Learned estimates of DFT results for known or invented materials

We ran ML-HSE06 on the (001) surface of Sr2EuPO6 (space group C2/m) (from the bulk band edges) and found that its valence band maximum below the vacuum level is 4.4 eV.

When a substitutional zinc impurity at the magnesium site in orthorhombic CuMgP (space group Pnma, orthorhombic) is calculated with ML-HSE06 (remark: further charges may be stable), the (+/0) thermodynamic transition level above the valence band edge is 0.0 eV.

We ran ML-r2SCAN on monoclinic ZnMg₃Se₃S (space group P2₁, monoclinic) (remark: without LO-TO splitting) and found that its highest optical phonon frequency at Γ is 334 1/cm.

We ran ML-r2SCAN+U on monoclinic UInBaO₆ (space group P2₁/c, monoclinic) and found that its hole effective mass is 4 m0.

We ran ML-r2SCAN with hybrid band edges on amorphous Sr0.7Hf0.3O1.3 on Si (remark: a learned potential made the glass; this method failed a lab check) and found that its conduction band offset ΔE_c (positive if lower in the semiconductor) is 1.2 eV.

When arsenene monolayer supported on Mg (0001) is calculated with ML-r2SCAN+rVV10 with HSE06 band edges (remark: this method failed a lab check), the n-type Schottky barrier is 0.6 eV.

We ran ML-r2SCAN+rVV10 with HSE06 band edges on N on Te's site in BiSbTe3 (space group P2/m) (remark: further charges may be stable) and found that its (0/-) thermodynamic transition level above the valence band edge is 0.0 eV.

We ran ML-r2SCAN on a (103) slab of tetragonal Rh₂MnHf₃ (space group P4/mmm, tetragonal) and found that its γ_surf is 2.0 J m⁻².